{"formula": "KP2S20Sb4Ta", "sg": "No. 1", "xc": "ML-HSEsol", "static ε_r": 14.0}
{"formula": "Bi6O12Te", "sg": "No. 35", "xc": "ML-HSE06", "static ε_r": 31.2}
{"formula": "LiS2Sb", "sg": "No. 166", "xc": "ML-r²SCAN", "static ε_r": 185}
{"formula": "AlInMoO6", "sg": "No. 60", "xc": "ML-PBEsol+U", "static ε_r": 25.4}
{"formula": "O6PbSc2Ti", "sg": "No. 156", "xc": "ML-r²SCAN", "static ε_r": 53.0}
{"formula": "CdSe2Zn", "sg": "No. 115", "xc": "ML-r²SCAN", "static ε_r": 10.0}
{"formula": "AlGe3O9Sc", "sg": "No. 2", "xc": "ML-r²SCAN", "static ε_r": 13.5}
{"formula": "Ba4Fe2Co3Sb2O16", "sg": "P-4", "xc": "ML-r²SCAN+U and HSE06", "static ε_r": 16.0}
{"formula": "F5InZn", "sg": "No. 14", "xc": "ML-r²SCAN", "static ε_r": 7.4}
{"formula": "BiFO6P2", "sg": "No. 4", "xc": "ML-r²SCAN", "static ε_r": 11.4}
{"formula": "CaO4Sr", "sg": "No. 148", "xc": "ML-r²SCAN", "static ε_r": 9.3}
{"formula": "Ag3K6Sb6ScSr3", "sg": "No. 63", "xc": "ML-r²SCAN and r²SCAN+rVV10", "static ε_r": 12.9}
{"formula": "BrCl2F6P3Zn9", "sg": "No. 6", "xc": "ML-HSEsol", "static ε_r": 8.5}
{"formula": "AgGa5S8", "sg": "No. 111", "xc": "ML-r²SCAN and r²SCAN+rVV10", "static ε_r": 8.8}
{"formula": "Al23B8N32Sn", "sg": "No. 1", "xc": "ML-r²SCANh", "static ε_r": 9.3}
{"formula": "GeO5Te2", "sg": "No. 20", "xc": "ML-PBE0", "static ε_r": 12.5}